Approximate values from a learned model for materials that may not exist (not simulated directly):

With ML-r2SCAN+rVV10 with HSE06 band edges, we obtain for a magnesium chloride (0001) (P-3m1)/hafnium oxide (100) (P42/nmc) stack, lattice match 2 a valence band discontinuity ΔEv (positive if higher in MgCl2) of -2.26 eV.
With ML-HSE06, we obtain for Nd4MnOSe6 (P21) a high-frequency relative permittivity of 7.23.
Calculations on Ni vacancy hopping in NiTe (P63/mmc) (path: the easiest) with ML-r2SCAN on a learned potential's paths yield a migration energy ΔEm of 0.94 eV.
Calculations on PbSnO3/Sr0.5Ca0.5ZrO3 on GdScO3(001) with an ML model of a dielectric-dependent hybrid+SOC (remark: this method failed a lab check) yield a conduction band discontinuity ΔEc (positive if higher in Sr0.5Ca0.5ZrO3) of 1.90 eV.
With ML-r²SCAN, we obtain for the (100) surface of Ba4PtGa4 (P42/nmc) a work function φ of 2.37 eV.
With ML-HSE06, we obtain for the (010) surface of C2H10Ga2Ge4F2O12 (P21/c) (from the bulk band edges) an ionization potential of 8.05 eV.
With ML-r2SCAN+U, we obtain for Mn19V3As3O54 (P1) an electron effective mass m* of 5.7 m_0.
With ML-r2SCAN+rVV10, we obtain for a-Si–Zr–Ca–Y–O–N (19.2 at.% Si, 9.4 at.% Zr, 6.4 at.% Ca, 2.6 at.% Y, 51.7 at.% O and 10.6 at.% N) (remark: a learned potential made the glass) a Young's modulus of 99 GPa.
With ML-r2SCAN+rVV10, we obtain for amorphous Sn46In33Ga21 oxide (remark: a learned potential made the glass) an E_form of -1.81 eV per atom.
Calculations on the (001) surface of ordered AgGaSe1.5S0.5 (C2) (from the bulk band edges) with ML-HSE06 yield an ionization potential of 6.08 eV.
Calculations on KLiCdH4 (P63) with ML-r²SCAN yield an electron effective mass m* of 0.87 m_0.
With ML-r²SCAN, we obtain for a-Si–Sr–O (29.6 at.% Si, 5.6 at.% Sr and 64.8 at.% O) (remark: a learned potential made the glass) an estimated Eg including tail states of 4.38 eV.
With ML-r²SCAN, we obtain for TiGa7 (Immm) a bulk modulus B0 of 79 GPa.
Calculations on Pt3Sn in contact with diamond(100) with ML-r²SCAN yield an interface energy E_int of 4.13 J/m^2.
Calculations on La3SbN (Cmmm) with ML-r²SCAN yield an ωp of 2.97 eV.
With ML-r²SCAN, we obtain for Cu6Te2P2Se3S3 (P2) a modulus of rigidity (G) of 27.1 GPa.